To the reader: each result here is what a machine-learned model estimates the named functional would give, not a calculation or measurement. Some random noise has been added.

If ML-HSE is used for one Ru atom in an interstitial position trapped by a vacant site bordered by three Be in substitutional positions in Si-I (remark: all defects neutral), the resulting interstitial trapping energy is 2.2 eV.
The table lists the ML-HSE binding energy (positive if they attract) (between neutral defects) for interstitial Fe next to interstitial W in BN (F-43m) as about 2.2 eV.
Going by ML-HSE, the binding energy (neutral defects, > 0 is attractive) for a defect pair of Mg replacing Si and Sn replacing Ge in zinc-blende Si0.5Ge0.5 (an ordered alloy) should be 0.0 eV.
For a system consisting of the Tl(0001)/TaSi$_2$(10-11) interface with Si at a dose of 6.8e14 cm^-2 (remark: this method has passed no lab check, and failed one on pairs that react), the ML-r²SCAN+rVV10 work of separation (relaxed separated slabs minus the joined interface, per unit area, with the impurity on its preferred side) is 1.35 J m-2.
For substitutional Al on the Si site at the Li (bcc)/Si(001) interface (remark: an idealized interface), we find the ML-r²SCAN interfacial segregation energy to be about -1.6 eV.
Based on ML-r²SCAN, the dopant segregation energy (positive if the dopant prefers the semiconductor interior to every interface site) for an extra vanadium atom between lattice sites at the plane of contact between Hf and Si(110) (remark: an idealized interface) is estimated at -3.0 eV.
This section concerns W(110) on B-terminated Mo$_2$B(001) with 3.3 atoms/nm² of O where the two meet (remark: this method has passed no lab check, and failed one on pairs that react), whose relaxed interfacial work of separation in ML-r²SCAN+rVV10 is 3.6 J m-2.
The binding energy of the complex (neutral pair from neutral constituents, positive if bound) for the (Ru(i) + P(Ge)) complex in zinc-blende SiGe (No. 216, compositionally ordered alloy), according to ML-HSE, is 0.3 eV.
In the ML-r²SCAN description of Sr-terminated SrHfO$_3$(010) coated with Ir(111), with 1.2e15 O atoms per square centimetre at the boundary (remark: not checked against measurements), the interfacial work of separation (both surfaces relaxed, impurity retained by the one that binds it more strongly) is 0.8 J m-2.
The short answer is that the ML-HSE pairing energy (energy released on pairing) for neutral defects for a Zn-site vacancy complexed with a Fe interstitial in IGZO (P2/m, long-range-ordered alloy) is 6.51 eV.
The ML-r²SCAN energy of segregation (dopant at the optimal interface site minus dopant in the semiconductor) for an interface between ScAs and Ge(001) containing Si on a host lattice site (remark: an idealized interface) is -0.6 eV.
In the ML-r²SCAN description of In at a site normally held by Si at the interface of TaYO$_4$ on Si(001) (remark: an idealized interface; a learned potential made the glass), the segregation energy per dopant atom is -0.27 eV.
What does ML-HSE give for the complex binding energy for neutral defects (positive = bound) of Li on Al's site next to Sb on Al's site in α-Al2O3 (R-3c)? 7.9 eV.
The short answer is that the ML-r²SCAN interfacial work of separation (both surfaces relaxed, impurity retained by the one that binds it more strongly) for an overlayer of In(101) on WSi$_2$(001) with 3.6e14 H atoms per square centimetre at the buried interface (remark: not checked against measurements) is 1.1 J m-2.
The ML-r²SCAN number for the relaxed adhesion energy (work per area to split the interface, minimized over which surface keeps the impurity) of Nb-terminated NbB$_2$(0001) coated with Al(111), with F at 10.3 atoms per nm² at the boundary (remark: not checked against measurements) is 0.42 J m-2.
The ML-r²SCAN functional places the segregation energy (best interface site versus semiconductor bulk, negative values favour pile-up) for P on the Ge sublattice sitting between the ZrSi$_2$ film and the Ge(001) surface (remark: an idealized interface) at -2.01 eV.
